# A fitted model's guesses for materials that may not exist (not calculations)

ML-r²SCAN shifted to the HSE06 gap + spin-orbit coupling run on C₅H₅BO₄ (space group P2₁/c) finished: zero-frequency electronic birefringence Δn(0) = 0.4
ML-r2SCAN run on Zr2N2Se (space group P63/mmc) finished: polaron binding energy for holes = 43 meV